Approximate values from a learned model for possibly hypothetical materials (not simulated directly).

Task: estimate the ML-DFT (r2SCAN) result for Sc₆Cu₂₃ (space group Fm3̄m, cubic).
Answer: predicted band gap 0.00 eV

Q: What does ML-hybrid DFT (HSE06) give for Sr₄Ni₃O₁₀ (space group Cc, monoclinic)?
A: The ion-clamped dielectric constant is 5.40.

Task: estimate the ML-r2SCAN+rVV10 result for amorphous Hf₀.₄₇Ti₀.₄₂Si₀.₁₁O₂ (remark: a learned potential made the glass).
Answer: Young modulus 126 GPa

Task: estimate the ML-r2SCAN+rVV10 result for MoSSe monolayer (S side down) in contact with Y(0001).
Answer: unrelaxed W_sep 2.52 J/m2